# A fitted model's guesses for materials that may not exist (not simulated directly)

Q: What does ML-DFT-r2SCAN give for Ba₇Ca₈W₄N₁₈ (#12)?
A: The formation energy E_f calculated with spin–orbit coupling (SOC) is -1.18 eV atom⁻¹.

Task: estimate the ML-DFT-r2SCAN result for Rh2AgZn3 (Cmmm).
Answer: avg. Im ε_inter for λ from 800 to 2500 nm 26.1

Task: estimate the ML-DFT-r2SCAN result for Gd₃BC₂ (#12).
Answer: cohesive energy 6.00 eV atom⁻¹

Q: What does ML-r2SCAN+rVV10 give for Ba₃Y₃Te₅P (#12)?
A: The single-crystal elastic constant C66 is 26.8 GPa.